Machine-learning estimates for possibly hypothetical materials

rhombohedral Br6 O18 Pd1 Rb2 [R-3, #148]
functional: ML-HSE06 hybrid DFT
predicted band gap: 3.52 eV

TaB2(0001) contact to LiRhO2(0001)
functional: ML-r2SCAN+rVV10 with HSE06 band edges
remark: this method failed a lab check
electron barrier height: 2.25 eV

trigonal Ag1 Al1 O6 Ti2 [P-3m1, #164], V_Ti (q = 0) defect, Ti-rich growth conditions
functional: ML-r2SCAN meta-GGA
defect formation enthalpy ΔHf: 12.17 eV

amorphous Zr94Mo6 oxynitride with 7% N
functional: ML-r2SCAN+rVV10
remark: a learned potential made the glass
formation energy E_f: -3.41 eV atom⁻¹

ZnTe/InGaP (In fraction 0.8125) grown on ZnTe(001)
functional: ML-HSE06 with spin–orbit coupling
remark: this method failed a lab check
band offset CBM(In0.8125Ga0.1875P) − CBM(ZnTe): -1.10 eV

Zr [P63/mmc], dilute Te solute
functional: ML-r2SCAN meta-GGA
E_sol relative to the pure solute element: -1.09 eV

a-Ge–As–Te–Se (19 at.% Ge, 10 at.% As, 14 at.% Te and 57 at.% Se)
functional: ML-r2SCAN+D3
remark: a learned potential made the glass
predicted gap without tail states: 1.56 eV

orthorhombic Cu1 Mg1 S2 Sc1 Se1 [Cmcm, #63]
functional: ML-r2SCAN meta-GGA
me*: 0.94 m₀

largely disordered Ir3Ba/a-Al2O3 interface
functional: ML-r2SCAN meta-GGA
remark: a learned potential made the glass
work of separation with slabs frozen at the interface geometry: 2.17 J m⁻²

monoclinic Bi1 F1 Mg1 O2 [P2_1/m, #11], (30-1) facet
functional: ML-r2SCAN meta-GGA
VBM depth below vacuum: 5.93 eV

Rb3Na3Hf2ZrS9 [Aea2]
functional: ML-r2SCAN+rVV10
remark: without LO-TO splitting
highest Γ-point phonon frequency: 386 cm^-1

InAsP (P fraction 0.875)/HgZnSe (Hg fraction 0.5) grown on GaP0.375Sb0.625(110)
functional: ML-HSE06 with spin–orbit coupling
remark: this method failed a lab check
band offset CBM(Hg0.5Zn0.5Se) − CBM(InAs0.125P0.875): -0.54 eV

V(110) on LaInO3(001) (orthorhombic perovskite structure)
functional: ML-r2SCAN+rVV10
remark: this method failed a lab check
interface separation energy: 3.66 J m⁻²

cubic Er2 Mg1 Se4 [Fd-3m, #227], O_i defect
functional: an ML model of the study of a defect (r2SCAN+rVV10, against HSE06's band edges)
remark: further charges may be stable
formation energy of the defect with the Fermi level at mid-gap, under growth conditions that favour it: 2.06 eV

a-Ga–Ge–Si–S (72 at.% Ga, 4 at.% Ge, 9 at.% Si and 15 at.% S)
functional: ML-r2SCAN+D3
remark: a learned potential made the glass
energy of formation: -0.41 eV atom⁻¹

AgBiF4 [I41/a]
functional: ML-HSE06 hybrid DFT
predicted band gap: 4.85 eV